Estimates, from a fitted model

Columns: ML-estimated thermal conductivity [W/(m K)]; ML-estimated microhardness [HV]
In3B5O12: 10.3, 800
orthorhombic Ca3GeI2 (Fddd): 1.22, 190
WBa5Se6S: 0.80, 210
Co2MnSn0.9Sb0.1 (Fm-3m): 32.8, 632
Rh0.2Ir0.8Te1.8: 7.5, 370
CrAgSe1.25S0.75 (R3m): 0.452, 170
CrN2: 56, 2700
CuRb: 25.0, 54
Hg3AgCs3: 0.90, 65
Ag5InSe4: 0.267, 70
Na2YLuF8: 3.42, 220
Ti0.82Fe0.3Rh0.98Sb0.9: 3.66, 594
TaC0.837O0.093: 26.5, 2200
NbFeSn: 8.0, 678
Pb2ZnCs5Cl11: 0.329, 68
TaCsF6: 1.12, 140
Zn2ZrY2Ge2Pd2: 9.0, 593
In4Sn3: 19.6, 110
EuBr2: 1.02, 69
Nd0.9Sm0.1P: 2.49, 623
Sc0.4Yb1.6Si2O7: 3.90, 1100
Cs2KInCl6 (Fm-3m): 0.74, 74
BaVSiAg3O7: 0.72, 430
H2S2O5: 2.33, 140